α-Cr, Ga in dilute solid solution / ML-DFT (r2SCAN) / ΔH_sol (elemental solute reference): -0.15 eV
Sn in I4_1/amd, no. 141, Ru in dilute solid solution / ML-DFT (r2SCAN) / ΔH_sol (elemental solute reference): 0.96 eV
bcc Co, Sb in dilute solid solution / ML-DFT (r2SCAN) / ΔH_sol (elemental solute reference): 0.65 eV
Ir in Fm-3m, dilute Sn solute / ML-DFT (r2SCAN) / ΔH_sol (elemental solute reference): 0.57 eV
omega-phase Ti, Cu in dilute solid solution / ML-DFT (r2SCAN) / ΔH_sol (elemental solute reference): 0.43 eV
Ag in Fm-3m, dilute Ni solute / ML-DFT (r2SCAN) / ΔH_sol (elemental solute reference): 0.94 eV
Ga in P6_3/mmc, no. 194, Si in dilute solid solution / ML-DFT (r2SCAN) / ΔH_sol (elemental solute reference): 0.74 eV
fcc Rh, Ge in dilute solid solution / ML-DFT (r2SCAN) / ΔH_sol (elemental solute reference): -0.80 eV